Fe4GeS3 (space group Pm) by ML-r²SCAN -> formation energy -0.3 eV per atom
Bi3Ag6Ba3Se8S4 (space group I-42m) by ML-r2SCAN+rVV10 -> ħω_p 2.0 eV